# Estimates from a network trained on simulations (not first-principles results)

At the ML-r2SCAN level, Cs8MoW7O28 in Pbcm shows a stiffness coefficient c44 of 10 GPa.